Neural-network predictions for known or invented materials (not simulated directly)

We ran ML-DFT (r2SCAN) on Cu7H8I8O8Si (C2, monoclinic) and found that its mean sound speed is 1.71 km/s.

We ran ML-r2SCAN+rVV10 on CaEu2Zn (P4/mmm, tetragonal) and found that its mean sound speed is 1.91 km/s.

When RaCa5Se6 (C2/m) is calculated with ML-r2SCAN+rVV10, the mean sound speed is 2.95 km/s.

We ran ML-DFT (r2SCAN) on ordered Sr4.5Ca1.5GaSi4Ge3 (P-1, triclinic) and found that its mean sound speed is 3.26 km/s.